Machine-learning estimates for real and hypothetical materials (not calculations):

Cmm2 V2MoO8(010) on R-3m CuInO2(01-12) by ML-r2SCAN+rVV10 (remark: this method failed a lab check) → work of separation 1.23 J m⁻²
trigonal MgI₂(0001)/tetragonal ZnP₂(001) interface by ML-r2SCAN+rVV10 (remark: this method failed a lab check) → work of separation 0.25 J m⁻²
I4/mcm W2B(101) on F-43m GaAs(100) by ML-r2SCAN+rVV10 (remark: this method failed a lab check) → work of separation 3.20 J m⁻²
Nowotny–Juza LiZnN(100)/tetragonal RbN₃(001) interface by ML-r2SCAN+rVV10 (remark: this method failed a lab check) → work of separation 0.79 J m⁻²